Surrogate-model predictions

InGaZnO4 in P2/m, Ge on In's site next to Hf on In's site, an ordered alloy; ML-estimated HSE06; pairing energy ((Ge_In-Hf_In)^•• from Ge_In^• + Hf_In^•, positive means attraction): -0.2 eV
GaAs, N_i–Sn_Ga complex; ML-HSE06 (remark: shallow levels aren't counted); (0/+1) donor level below the conduction band: 1.09 eV
zircon-type ZrSiO4, Be_i–Sn_Zr complex; estimated HSE06; pairing energy (neutral defects, positive means attraction): 2.3 eV
monoclinic HfO2 in P21/c, Sn_Hf–P_O complex; ML-estimated HSE06; pairing energy (Fermi level at the conduction band minimum, positive means attraction): 0.04 eV
Ge, diffusion of Ge-site Cr via Ge vacancies, q = -2; surrogate r2SCAN; migration barrier: 1.22 eV
Y2O3 in Ia-3, W migration by the vacancy mechanism, bixbyite, on Y's site, paired with a vacancy of Y, charge 0; estimated r2SCAN; migration barrier: 3.26 eV
θ-Al2O3 in C2/m, vacancy of O next to interstitial Li; ML-estimated HSE06; pairing energy (neutral defects, positive means attraction): 1.71 eV
rutile SnO2 in P42/mnm, Re on Sn's site next to a vacancy of Sn; ML-estimated HSE06 (remark: shallow levels aren't counted); (0/+1) donor level above the valence band: 1.4 eV